Predictions of a model fitted to DFT for real and hypothetical materials (not first-principles results):

Within ML-r2SCAN+rVV10, Fm-3m YP(100) on Pnma SnS(001) (remark: this method failed a lab check) is found to have a work of separation (WoS) of 0.62 J/m2. AgZn(SO4)2 (C2/m) was studied in ML-HSE06, where its optical dielectric constant equals 3.79. Within ML-r2SCAN, MnIr5Cu4 (P4/mmm) is found to have a shear modulus of 101 GPa. The Oᵢ defect in β-CaB₄O₇ was studied in ML-HSE06 (remark: further charges may be stable), where its ε(1+/0) − E_v equals 1.39 eV. Within ML-r2SCAN, Ni3CuO (Pm-3m) is found to have a predicted E_g of 0.00 eV. Within ML-HSE06 + SOC, Ga₀.₉₃₇₅In₀.₀₆₂₅As/Si₀.₂₈₁₂₅Ge₀.₅₉₃₇₅Sn₀.₁₂₅ grown on GaAs(110) (remark: this method failed a lab check) is found to have a valence band step from Si₀.₂₈₁₂₅Ge₀.₅₉₃₇₅Sn₀.₁₂₅ to In₀.₀₆₂₅Ga₀.₉₃₇₅As of -0.55 eV. Li₄Sr₃Ge₂N₆ (#8) was studied in ML-r2SCAN, where its bulk modulus equals 87 GPa. Sc₄La₅Co₂ (#10) was studied in ML-r2SCAN, where its plasma frequency ω_p equals 2.01 eV.